Neural-network predictions for known or invented materials (not first-principles results)

At the ML-r2SCAN level, Gd3YO6 [P2_1/m, No. 11] shows a static relative permittivity of 19.6.
At the ML-r2SCAN with HSE06's shift level, amorphous Zr60Cu21Al19 oxide (remark: a learned potential made the glass; this method failed a lab check) shows a predicted Tauc bandgap Eg of 4.43 eV.
According to ML-r2SCAN+rVV10, double-layer InOBr (remark: this method failed a lab check) has a reversible work of separation per unit interface area of 0.214 J m-2.
According to ML-r2SCAN+rVV10, F-43m ScNiSb(100) on Fm-3m TaN(100) (remark: this method failed a lab check) has a work of separation (WoS) of 2.09 J m-2.
According to ML-r2SCAN+rVV10 with HSE06 band edges, Fm-3m SrCl2(111) on P63/mmc LiO(0001) has a barrier height for holes going from SrCl2 to LiO of -3.28 eV.
According to ML-r2SCAN, AlMn4Si7 [Pmm2, No. 25] has a shear modulus μ of 134 GPa.
At the ML-r2SCAN+rVV10 with HSE06 band edges level, tetragonal MnPd(101)/orthorhombic BiVO4(010) (remark: this method failed a lab check) shows a φBn of 0.45 eV.
At the ML-r2SCAN level, Au4CeSi2 [Cmmm, No. 65] shows a bulk modulus of 121 GPa.
According to ML-r2SCAN0, Sc9GeB3TeO22 [Cmc21] has a static relative permittivity of 15.3.
At the ML-r2SCAN+rVV10 with HSE06 band edges level, monolayer BiOCl on Ta(111) (remark: this method failed a lab check) shows a φBn of -0.59 eV.
According to an ML model of a dielectric-dependent hybrid+SOC, the β-In0.25Ga1.75O3/β-AlIn0.5Ga0.5O3 heterojunction (substrate: β-Al0.75In0.5Ga0.75O3(010)) (remark: this method failed a lab check) has a barrier height for holes going from β-In0.25Ga1.75O3 to β-AlIn0.5Ga0.5O3 of 0.05 eV.
According to ML-r2SCAN, quasi-harmonic to first order, cubic Ca2Si has a r²SCAN orientation-averaged coefficient of linear thermal expansion at 300 K of 12.8 10⁻⁶/K.
According to ML-r2SCAN+rVV10, Cu2NiHgO5 [R-3m] has a predicted band gap of 0.00 eV.
According to ML-r2SCAN, the (001) surface of CuZrO3 [P21/m] has a VBM depth below vacuum of 6.18 eV.
According to ML-r2SCAN, an Er3Si5/ZnO(10-10) stack has an interface energy per unit area of -3.59 J m-2.
According to ML-r2SCAN, a Ga16LaSi4(110) slab [I4/mmm, No. 139] has a r²SCAN adsorption energy of H of -0.08 eV.